Calculated results with some random noise added

formula; symmetry; system; method; result
YOF; -; interstitial Pt atom with charge 0, rhombohedral; approximate HSE06; diffusion barrier (within the (0 0 1) plane) 1.31 eV
GaAs; F-43m; Sn migration by the vacancy mechanism, zinc-blende, on Ga's site, paired with a vacancy of Ga, charge -2; approximate r2SCAN; energy barrier for diffusion (excluding formation) (in all three dimensions) 1.74 eV
CaF2; Fm-3m; 0 state of He in interstitial configuration, fluorite-type; approximate r2SCAN; migration energy (in all three dimensions) 1.83 eV
Si3N4; P63/m; +2 state of S_N–V_N pair, β-phase; approximate HSE06; kinetic barrier to long-range diffusion (in all three dimensions) 5.3 eV
bixbyite Y2O3; -; Sn_int [+4]; approximate r2SCAN; hopping barrier for long-range diffusion (in all three dimensions) 1.83 eV
SrTiO3; I4/mcm; Cl_i^+1, tetragonal; approximate r2SCAN; rate-limiting migration barrier (in all three dimensions) 1.41 eV
SiGe, ordered as zinc blende (the real alloy is random); -; interstitial Mn atom carrying total charge 0, unpaired electrons: 3; approximate r2SCAN; energy barrier for diffusion (excluding formation) (in all three dimensions) 0.78 eV
WS2; P63/mmc; Br atom at an interstitial site [+1], bulk 2H; approximate HSE06; migration barrier (within the (0 0 1) plane) 0.57 eV